Machine-learning estimates, not calculations

ferroelectric orthorhombic HfO2, indium substitutional on hafnium adjacent to a niobium substitutional on hafnium / ML-estimated HSE (remark: shallow levels aren't counted) / transition level above valence band (0/-1): 4.03 eV
2H-AlN, aluminum on the nitrogen site adjacent to an arsenic substitutional on nitrogen / estimated HSE / binding energy (positive if they attract) (Al_N(-2) + As_N(0) → Al_N–As_N(-2)): 0.5 eV